Estimates, from a fitted model

# ML-estimated Young's modulus [gigapascals]; ML-estimated total thermal conductivity [W m⁻¹ K⁻¹]; ML-estimated highest phonon frequency [cm-1]; ML-estimated formation enthalpy [eV/atom]
Mn7 Mo6, 235 13 298 -0.02
Al1 C3 Mn4, 246 13 682 -0.18
Cs(NH3)2NH2, 24.1 2.1 3927 -0.27
Zr1.5Ni2Sn1.5, 184 11 259 -0.65
Dy3 Nb1 Se7, 85 0.74 258 -1.7
Al8 Fe4 La1, 185 12 397 -0.36
C1 O1 Pr1 Ru2, 195 12 867 -1.1
Pt5 Zn8, 150 77 223 -0.49